Task: estimate the ML-HSE06 result for orthorhombic Br4 Rb1 Tl3 [Cmmm, No. 65].
Answer: predicted least direct gap 3.16 eV

Q: What does ML-HSE06 give for monoclinic K2 Mn2 O3 [C2/m, No. 12]?
A: The predicted least direct gap is 2.55 eV.

Task: estimate the ML-r2SCAN result for monoclinic H7 Sr2 Y1 [Cm, No. 8].
Answer: predicted least direct gap 2.85 eV

Task: estimate the ML-HSE06 result for orthorhombic Mg1 Rb1 Te1 [Immm, No. 71].
Answer: predicted least direct gap 1.04 eV

Q: What does ML-HSEsol give for CsLi5Te3 [P42/mnm]?
A: The predicted least direct gap is 3.08 eV.

Q: What does ML-HSE06 give for monoclinic Ca2 O8 Si1 Ta2 [C2/c, No. 15]?
A: The predicted least direct gap is 2.43 eV.

Q: What does ML-r2SCAN+rVV10 give for K6(O2)Br4 [R-3c]?
A: The predicted least direct gap is 1.76 eV.

Q: What does ML-HSE06 give for Ba5Sc3O13 [P21]?
A: The predicted least direct gap is 2.16 eV.